ML estimates for possibly hypothetical materials (not calculations):

| compound | method | remark | hole barrier from the first layer into the second [eV] |
|---|---|---|---|
| interface of AlGaAs (Al fraction 0.5) with AlAs, strained to AlAs₀.₈₁₂₅P₀.₁₈₇₅ (001) | ML-HSE06 + SOC | this method failed a lab check | 0.3 |
| interface of Ge with Al₀.₆₂₅Ga₀.₃₇₅As₀.₃₇₅Sb₀.₆₂₅, strained to In₀.₃₇₅Al₀.₆₂₅As (001) | ML-HSE06 + SOC | this method failed a lab check | 0.4 |
| interface of InAsP (P fraction 0.875) with Hg₀.₁₈₇₅Cd₀.₁₂₅Mg₀.₆₈₇₅Se, strained to GaSb (110) | ML-HSE06 + SOC | this method failed a lab check | 0.9 |
| interface of In₀.₅Al₀.₃₁₂₅Ga₀.₁₈₇₅As with InP, strained to InP (110) | ML-HSE06 + SOC | this method failed a lab check | 0.3 |
| interface of AlGaAs (Al fraction 0.3125) with AlGaAs (Al fraction 0.6875), strained to GaAs (001) | ML-HSE06 + SOC | this method failed a lab check | 0.2 |
| interface of MgS₀.₄₃₇₅Se₀.₄₃₇₅Te₀.₁₂₅ with Al₀.₆₂₅Ga₀.₃₇₅As₀.₃₁₂₅Sb₀.₆₈₇₅, strained to GaAs (110) | ML-HSE06 + SOC | this method failed a lab check | -2.1 |
| interface of InGaAs (In fraction 0.5625) with In₀.₃₁₂₅Al₀.₆₈₇₅As₀.₈₁₂₅Sb₀.₁₈₇₅, strained to InP (001) | ML-HSE06 + SOC | this method failed a lab check | 0.1 |
| interface of GaSb with HgMgSe (Hg fraction 0.25), strained to In₀.₂₅Ga₀.₇₅As (001) | ML-HSE06 + SOC | this method failed a lab check | 2.0 |
| GaAs0.5Sb0.5/AlAs0.125Sb0.875 on Si(001) | ML-HSE06 + SOC | this method failed a lab check | 0.1 |
| interface of InGaAs (In fraction 0.125) with InGaAs (In fraction 0.5625), strained to GaAs (001) | ML-HSE06 + SOC | this method failed a lab check | -0.1 |
| interface of MgSe with AlAsSb (Sb fraction 0.4375), strained to GaSb (001) | ML-HSE06 + SOC | this method failed a lab check | -1.9 |
| interface of AlAs with AlGaAs (Al fraction 0.5625), strained to ZnSe (001) | ML-HSE06 + SOC | this method failed a lab check | -0.3 |
| interface of GaAsP (P fraction 0.5625) with AlGaAs (Al fraction 0.25), strained to Al₀.₅Ga₀.₅P (110) | ML-HSE06 + SOC | this method failed a lab check | -0.3 |
| interface of GaAsSb (Sb fraction 0.4375) with InGaAs (In fraction 0.5625), strained to Zn₀.₂₅Cd₀.₃₁₂₅Mg₀.₄₃₇₅S₀.₇₅Se₀.₂₅ (001) | ML-HSE06 + SOC | this method failed a lab check | 0.4 |
| interface of AlAsP (P fraction 0.125) with GaAsP (P fraction 0.625), strained to GaAs (001) | ML-HSE06 + SOC | this method failed a lab check | -0.5 |
| Ge/AlAs0.9375P0.0625 on InP(001) | ML-HSE06 + SOC | this method failed a lab check | 1.1 |
| InSb/GaAs0.125Sb0.875 on In0.3125Al0.6875Sb(001) | ML-HSE06 + SOC | this method failed a lab check | 0.1 |
| interface of AlGaN (Al fraction 0.5) with InGaP (In fraction 0.125), strained to AlN (0001) | ML-HSE06 + SOC | this method failed a lab check | -0.9 |
| interface of InAlP (In fraction 0.5) with InAlAs (In fraction 0.125), strained to GaAs (001) | ML-HSE06 + SOC | this method failed a lab check | -0.4 |
| interface of AlGaP (Al fraction 0.5625) with AlGaAs (Al fraction 0.875), strained to Al₀.₅₆₂₅Ga₀.₄₃₇₅As (001) | ML-HSE06 + SOC | this method failed a lab check | -0.1 |
| interface of In₀.₁₈₇₅Al₀.₄₃₇₅Ga₀.₃₇₅As₀.₈₁₂₅P₀.₁₈₇₅ with GaPSb (Sb fraction 0.5), strained to GaAs (001) | ML-HSE06 + SOC | this method failed a lab check | -0.7 |
| interface of InAlP (In fraction 0.125) with InGaP (In fraction 0.4375), strained to AlAs (001) | ML-HSE06 + SOC | this method failed a lab check | -0.4 |
| interface of In₀.₁₂₅Al₀.₈₁₂₅Ga₀.₀₆₂₅As₀.₆₈₇₅Sb₀.₃₁₂₅ with GaP, strained to Al₀.₅₆₂₅Ga₀.₄₃₇₅As (110) | ML-HSE06 + SOC | this method failed a lab check | 0.5 |
| interface of In₀.₁₈₇₅Al₀.₂₅Ga₀.₅₆₂₅As with In₀.₁₂₅Al₀.₅₆₂₅Ga₀.₃₁₂₅As₀.₆₂₅P₀.₃₇₅, strained to GaAs (001) | ML-HSE06 + SOC | this method failed a lab check | 0.4 |